{"formula": "monoclinic MgTaO3", "sg": "P2_1/c", "case": "(001)-oriented surface", "xc": "ML-r2SCAN+U+rVV10", "surface energy [J/m²]": 1.53}